Machine-learning estimates, not calculations

- polar orthorhombic hafnium(IV) oxide, vacancy-mediated tellurium diffusion on the oxygen sublattice, 2- charge state: ML-estimated r2SCAN migration barrier 3.84 eV